Pb$_{6}$WO$_{6}$(BO$_{3}$)$_{2}$ (Cmcm) by ML-r2SCAN+rVV10 => ΔE$_{f}$ -1.85 eV atom⁻¹